A fitted model's guesses for known or invented materials.

ML-DFT-r2SCAN predicts that Cs2HfAs2 (space group Cmc21) has an optical permittivity ε_opt of 6.6. ML-r2SCAN and r2SCAN+rVV10 gives KDySe₂ (potassium dysprosium selenide) (space group R3̄m) an optical permittivity ε_opt of 5.1.